# Neural-network predictions

Mn3Fe3(TaO4)4 (P21) / ML-r2SCAN+U / electron effective mass: 5 m₀
Zr<sub>3</sub>Sn<sub>2</sub>Se<sub>8</sub> (No. 12), (010) facet / ML-r2SCAN+rVV10 / ionization potential (IP): 5.4 eV
Na<sub>4</sub>Nb<sub>2</sub>S<sub>11</sub> (No. 1) / ML-DFT (r2SCAN) (remark: without LO-TO splitting) / highest optical phonon frequency at Γ: 517 cm^-1
Pd<sub>3</sub>ScTe (No. 59) / ML-hybrid DFT (HSE06) / predicted band gap: 0.0 eV
amorphous Ge46W14Se40 / ML-r2SCAN+rVV10 (remark: a learned potential made the glass) / dens.: 5.9 g cm⁻³
Sr2Ta2Nb6NiRu (P63/mmc), (11-22) surface / ML-DFT (r2SCAN) / surface energy γ: 1.6 J m⁻²
AlTlCuAsF<sub>11</sub> (No. 2) / ML-DFT (r2SCAN) / static ε<sub>r</sub>: 9
Pnma PrScO<sub>3</sub>(100)/F-43m InSb(110) heterojunction / ML-r2SCAN+rVV10 with HSE06 band edges (remark: 4f levels left out) / VBO (PrScO<sub>3</sub> − InSb): -3.1 eV
P6<sub>3</sub>/mmc WS<sub>2</sub>(0001)/Cmcm CaPtO<sub>3</sub>(110) heterojunction / ML-r2SCAN+rVV10 with HSE06 band edges / VBO (WS<sub>2</sub> − CaPtO<sub>3</sub>): 0.3 eV
HfZrC2 (P4/nmm) / ML-DFT (r2SCAN) / bulk resistivity at room temperature: 17 micro-ohm cm
Rb2GeTeSe2 (C2/m) / ML-r2SCAN+rVV10 (remark: without LO-TO splitting) / highest optical phonon frequency at Γ: 307 cm^-1
AgHgPO4 (Pnma) / ML-DFT (r2SCAN) / shear elastic modulus: 20 GPa
Cs<sub>2</sub>SiAs<sub>2</sub> (No. 72), at T = 300 K / ML-r2SCAN+rVV10 / isotopically pure lattice thermal conductivity: 1.3 W/(m K)
HfLa (No. 221), (210) facet / ML-DFT-PBEsol / workfunction: 3.1 eV
ZnS (No. 186), H<sub>i</sub> / an ML model of the study of a defect (r2SCAN, against HSE06's band edges) (remark: further charges may be stable) / mid-gap defect formation energy in the most favourable chemical-potential limit: 2.2 eV
Ag<sub>2</sub>GeTe<sub>3</sub> (No. 14) / ML-DFT (r2SCAN) / K<sub>0</sub>: 30 GPa